Values estimated by a neural network:

orthorhombic Ag₂BaS₂Se₂Si in Fmm2
functional: ML-r2SCAN
vib. free energy (100 K): 23 meV atom⁻¹